ML estimates.

Calculations on Zn2Pd2Ca3 (space group Pbcm, no. 57) with ML-DFT (r2SCAN) yield a free-carrier plasma frequency of 2.97 eV.